# Output of a DFT surrogate for real and hypothetical materials (not first-principles results)

When barium titanium vanadium carbide (Ba4TiV3C4) (Cmm2) is calculated with ML-r2SCAN meta-GGA, the stiffness matrix element C66 is 31.5 GPa.
We ran ML-r2SCAN meta-GGA on TaSi2Ir (Cmcm) and found that its stiffness matrix element C66 is 104.6 GPa.
When AcRu2GeTe (I-4m2) is calculated with ML-r2SCAN meta-GGA, the stiffness matrix element C66 is 66.0 GPa.
We ran ML-r2SCAN meta-GGA on Ta5AlSn2 (I4/mcm) and found that its stiffness matrix element C66 is 98.3 GPa.
We ran ML-r2SCAN meta-GGA on Fe2CoAl2Ga2 (Cmmm) and found that its stiffness matrix element C66 is 88.0 GPa.
When strontium copper oxide (SrCu3O4) (Cmmm) is calculated with ML-r2SCAN meta-GGA, the stiffness matrix element C66 is 86.9 GPa.
When V2O3F3 (P1) is calculated with ML-r2SCAN+U, the stiffness matrix element C66 is 48.7 GPa.
We ran ML-r2SCAN meta-GGA on VRu4Ga3 intermetallic (I4/mmm) and found that its stiffness matrix element C66 is 102.9 GPa.
When Ga2Nb5Mo4 (C2/m) is calculated with ML-r2SCAN meta-GGA, the stiffness matrix element C66 is 69.4 GPa.
We ran ML-r2SCAN+U on rubidium tin fluoride (Rb3SnF6) (P21/c) and found that its stiffness matrix element C66 is 12.4 GPa.
When Ba5Ga4Se4S7 (Imm2) is calculated with ML-r2SCAN+rVV10, the stiffness matrix element C66 is 20.7 GPa.
When Fe6GeRuW31Au (I-42m) is calculated with ML-r2SCAN meta-GGA, the stiffness matrix element C66 is 140.1 GPa.